crystal & symmetry & system & functional & remark & result \\
\hline
Na2MgSnS4 & I-4 & Sn and Mg on each other's sites, charge: 0 & ML-r2SCAN+rVV10 & - & energy cost of swapping two nearby atoms 1.5 eV \\
CeHfZn$_2$(010) surface & #63 & - & ML-r²SCAN & - & specific surface energy 1.2 J/m² \\
Ge (111)–PdIn interface & - & - & ML-r2SCAN with HSE06 band edges & this method failed a lab check & Φ$_{Bn}$ 0.7 eV \\
Mo2 Na1 O8 Sc1 & C2/m & - & ML-r²SCAN & - & electronic dielectric permittivity ε$_{el}$ (r2SCAN meta-GGA) 3.4 \\
amorphous Nb2O5 on monolayer WS2 & - & - & ML-r2SCAN with hybrid band edges & a learned potential made the glass; this method failed a lab check & conduction band offset (CBO, Nb$_2$O$_5$ relative to WS$_2$) -0.1 eV \\
Si$_{0.625}$Ge$_{0.3125}$Sn$_{0.0625}$/Ge$_{0.53125}$Si$_{0.46875}$ heterostructure on a (001) Si$_{0.5}$Ge$_{0.5}$ substrate & - & - & ML-HSE06 + spin-orbit coupling & this method failed a lab check & E$_v$(Si$_{0.625}$Ge$_{0.3125}$Sn$_{0.0625}$) - E$_v$(Si$_{0.46875}$Ge$_{0.53125}$) 0.0 eV \\
1L HfS$_2$/ZrSiS interface & - & - & ML-r2SCAN+rVV10 & - & work of separation without relaxation 0.3 J/m² \\
molybdenum (Mo) & - & dilute limit of Mn doping & ML-r²SCAN & - & solution energy E$_{sol}$ (elemental solute reference) 0.2 eV \\
C$_2$H$_8$NO$_5$P & #74 & - & ML-r2SCAN+rVV10 & - & m$_e$* 4 m_0 \\
c-BN (110)–Er$_3$Si$_5$ interface & - & - & ML-r2SCAN with HSE06 band edges & this method failed a lab check; 4f levels left out & Φ$_{Bn}$ 2.6 eV \\
1L MoS$_2$/Mg (0001) interface & - & - & ML-r2SCAN+rVV10 with HSE06 band edges & this method failed a lab check & Φ$_{Bn}$ 0.4 eV \\
Sr$_8$ZnN$_6$(10$\bar{1}$1) surface & #193 & from the bulk band edges & ML-HSE06 & - & ionisation energy 2.5 eV \\
Ba$_9$CoNi$_4$Pd$_6$ & #47 & - & ML-r²SCAN & - & formation enthalpy -0.3 eV atom⁻¹ \\
CuP$_2$TeO$_8$ & #11 & - & ML-HSE06 & - & electronic contribution to the dielectric constant 3.2 \\
ordered Ta$_{0.5}$Nb$_{0.5}$As(103) surface & #44 & - & ML-r²SCAN & - & energy of carbon adsorption with the regularized-restored SCAN (r²SCAN) functional 1.9 eV \\
CaMgIn4S8 & R3m & - & ML-HSE06 & - & estimated energy band gap 1.6 eV \\
NiRuPtGa & #216 & - & ML-r²SCAN & - & bulk modulus B 230 GPa \\
Cmc21 K2S3(110) on Pmc21 InGaN2(100) [wurtzite (11-20)] & - & - & ML-r2SCAN+rVV10 & this method failed a lab check & work of separation 0.7 J/m² \\
amorphous germanium-silicon-arsenic (10 at.% Ge, 39 at.% Si and 51 at.% As) & - & - & an ML model of a learned potential & - & ρ 4.1 g/cm³ \\
Cs2Nb14PdRu & Cmmm & - & ML-r²SCAN & - & rigidity modulus 23 GPa \\
Ni with Re in solid solution (650 K) & - & - & ML-r²SCAN & - & GB segregation free energy -0.2 eV \\
CsZr$_2$Ni$_2$Sb$_3$ & #164 & - & ML-r²SCAN & - & bulk modulus B 53 GPa \\
Sc$_2$Pt$_{12}$As$_7$ & #174 & - & ML-r²SCAN & - & estimated energy band gap 0.0 eV \\
Na$_2$Se (111)/GdScO$_3$ (001) heterostructure & - & - & ML-r2SCAN+rVV10 with HSE06 band edges & 4f levels left out & E$_v$(Na$_2$Se) - E$_v$(GdScO$_3$) 0.8 eV \\
BaGe$_6$As$_{10}$ & #14 & - & ML-r²SCAN & - & bulk modulus B 34 GPa \\
a-Ge-Mg-K-Al-O (cation ratio Ge:Mg:K:Al = 62:19:12:7) & - & - & ML-r2SCAN with HSE06's shift & a learned potential made the glass; this method failed a lab check & estimated optical band gap E$_g$ from the Tauc plot 4.3 eV \\
Rb4CaF6 & R-3c & - & ML-r2SCAN+rVV10 & - & m$_e$* 0.5 m_0 \\
Li$_2$Pb$_2$TeSe$_2$ & #166 & - & ML-r2SCAN+rVV10 & - & rigidity modulus 23 GPa \\
Li$_8$PtSe$_6$ & #148 & - & ML-r²SCAN & - & static dielectric constant κ 12 \\
AlSb (110)–PdSb interface & - & - & ML-r²SCAN & - & interfacial energy γ 0.4 J/m² \\
SiOF$_4$ & #176 & - & ML-HSE06 & - & estimated energy band gap 7.1 eV \\
Zr3Ge on amorphous HfO2 & - & - & ML-r²SCAN & a learned potential made the glass; this method failed a lab check & effective work function 3.5 eV \\